Surrogate-model predictions

Q: What does ML-estimated r²SCAN+rVV10 give for a film of SnS2(0001) on MgI2(0001)?
A: The work of separation W_sep is 0.2 J/m².

Task: estimate the ML-estimated r²SCAN+rVV10 result for a film of Zr3Te(110) on ScRh3(100).
Answer: work of separation W_sep 5.6 J/m²

Q: What does ML-estimated r²SCAN+rVV10 give for a film of SrSn(010) on ZrH2(101)?
A: The work of separation W_sep is 0.84 J/m².

Task: estimate the ML-estimated r²SCAN+rVV10 result for a film of MnIr(112) on AgAlS2(110) (remark: this method failed a lab check: work of separation).
Answer: work of separation W_sep 2.04 J/m²

Task: estimate the ML-estimated r²SCAN+rVV10 result for P63/mmc Ta4AlC3(0001) on P-62m SrAs(10-10) (remark: this method failed a lab check: work of separation).
Answer: work of separation W_sep 2.37 J/m²

Task: estimate the ML-estimated r²SCAN+rVV10 result for a film of Hf3Ge2(100) on NaF(100) (remark: this method failed a lab check: work of separation).
Answer: work of separation W_sep 0.96 J/m²

Q: What does ML-estimated r²SCAN+rVV10 give for a film of AuSn4(001) on AlB2(10-11)?
A: The work of separation W_sep is 1.1 J/m².

Task: estimate the ML-estimated r²SCAN+rVV10 result for a film of TaN(10-10) [P-62m] on HfMo2(110).
Answer: work of separation W_sep 4.81 J/m²

Task: estimate the ML-estimated r²SCAN+rVV10 result for I-42m Cu2CdGeTe4(001) on Pm-3m Na3OCl(100).
Answer: work of separation W_sep 0.86 J/m²

Q: What does ML-estimated r²SCAN+rVV10 give for a film of Y2C(0001) on ZrCoBi(100) (remark: this method failed a lab check: work of separation)?
A: The work of separation W_sep is 2.21 J/m².

Task: estimate the ML-estimated r²SCAN+rVV10 result for the N-terminated tungsten carbide-type TaN(10−12)–Fe(110) interface (remark: this method has passed no lab check, and failed one on pairs that react).
Answer: work of separation W_sep 3.15 J/m²

Q: What does ML-estimated r²SCAN+rVV10 give for Pm-3m TmMg(100) on P6/mmm YB2(11-20)?
A: The work of separation W_sep is 2.69 J/m².

Q: What does ML-estimated r²SCAN+rVV10 give for P-421c Pd4S(110) on P63/mmc SrCuAs(0001) (remark: this method failed a lab check: work of separation)?
A: The work of separation W_sep is 2.36 J/m².

Task: estimate the ML-estimated r²SCAN+rVV10 result for a film of Cu3Al(001) on Ca2Si(100) (remark: this method failed a lab check: work of separation).
Answer: work of separation W_sep 1.51 J/m²

Q: What does ML-estimated r²SCAN+rVV10 give for a film of hexagonal ZnS(10-10) [4H polytype] on Dy2O2Te(101)?
A: The work of separation W_sep is 0.91 J/m².

Q: What does ML-estimated r²SCAN+rVV10 give for a film of CoGa3(001) on Ti8C5(01-12)?
A: The work of separation W_sep is 3.05 J/m².